These calculated values have been blurred a little, so none is exact

α-quartz silica, (Liᵢ–Al_Si) defect complex | approximate HSE06 | pair binding energy (positive if bound) for (Al_Si–Liᵢ)× formed from Al_Si′ + Liᵢ• 1.53 eV